Predictions of a model fitted to DFT for possibly hypothetical materials:

## SnGeWO6 (P42nm, #102)
ML-r2SCAN and HSE06 results
maximum longitudinal piezoelectric voltage coefficient: 8 mV m/N

## Nb2Ir2GaBi (I-42d, #122)
ML-r2SCAN meta-GGA results
maximum longitudinal piezoelectric voltage coefficient: 17 mV m/N

## CaTi(PO4)2 (I-4m2, #119)
ML-r2SCAN meta-GGA results
maximum longitudinal piezoelectric voltage coefficient: 32 mV m/N

## ZnCdS2 (I-42d, #122)
ML-r2SCAN+rVV10 and r2SCAN results
maximum longitudinal piezoelectric voltage coefficient: 52 mV m/N

## Ba5Zn5As3H3S2O14 (P212121, #19)
ML-r2SCAN meta-GGA results
maximum longitudinal piezoelectric voltage coefficient: 21 mV m/N

## LiCd2GaO4 (Pc, #7)
ML-r2SCAN meta-GGA results
maximum longitudinal piezoelectric voltage coefficient: 149 mV m/N

## CaVSi2O7 (C2, #5)
ML-r2SCAN+U and HSE06 results
maximum longitudinal piezoelectric voltage coefficient: 58 mV m/N

## CaCuFeMoO6 (Pc)
ML-r2SCAN+U and HSE06 results
maximum longitudinal piezoelectric voltage coefficient: 25 mV m/N

## BaGeSO6 (P312, #149)
ML-r2SCAN meta-GGA results
maximum longitudinal piezoelectric voltage coefficient: 17 mV m/N

## BeCdGe2P4 (I-4)
ML-r2SCAN meta-GGA results
maximum longitudinal piezoelectric voltage coefficient: 6 mV m/N

## Nb3Cr(VO4)6 (R3, #146)
ML-r2SCAN meta-GGA results
maximum longitudinal piezoelectric voltage coefficient: 32 mV m/N

## HgZnS2 (Pmn21, #31)
ML-r2SCAN+rVV10 and r2SCAN results
maximum longitudinal piezoelectric voltage coefficient: 62 mV m/N

## ZrTe3O9 (Cc)
ML-r2SCAN+U and HSE06 results
maximum longitudinal piezoelectric voltage coefficient: 92 mV m/N

## HgCd6Te7 (R3, #146)
ML-PBEsol+U results
maximum longitudinal piezoelectric voltage coefficient: 27 mV m/N

## TlZnSiO3(OH) (P212121, #19)
ML-r2SCAN meta-GGA results
maximum longitudinal piezoelectric voltage coefficient: 18 mV m/N

## Zn2TeS (Cm, #8)
ML-r2SCAN meta-GGA results
maximum longitudinal piezoelectric voltage coefficient: 9 mV m/N

## K3Pa3Pb3Se8S4 (C2, #5)
ML-r2SCAN+rVV10 and r2SCAN results
maximum longitudinal piezoelectric voltage coefficient: 75 mV m/N

## InGa3Se4 (P63mc, #186)
ML-r2SCAN+rVV10 and r2SCAN results
maximum longitudinal piezoelectric voltage coefficient: 8 mV m/N

## Cs9In4Ga4Sb11 (Imm2)
ML-r2SCAN+rVV10 and r2SCAN results
maximum longitudinal piezoelectric voltage coefficient: 44 mV m/N

## CuV3O8 (Cm, #8)
ML-r2SCAN+U and HSE06 results
maximum longitudinal piezoelectric voltage coefficient: 102 mV m/N

## SnH5Si2ClO3 (Cc)
ML-r2SCAN+rVV10 and r2SCAN results
maximum longitudinal piezoelectric voltage coefficient: 253 mV m/N

## Mn3CdGe2S6 (Pmc21, #26)
ML-r2SCAN+rVV10 and r2SCAN results
maximum longitudinal piezoelectric voltage coefficient: 63 mV m/N

## CaZn4Se5 (P213)
ML-r2SCAN+rVV10 and r2SCAN results
maximum longitudinal piezoelectric voltage coefficient: 27 mV m/N

## ZnAl2Te2S2 (P1, #1)
ML-r2SCAN+rVV10 and r2SCAN results
maximum longitudinal piezoelectric voltage coefficient: 32 mV m/N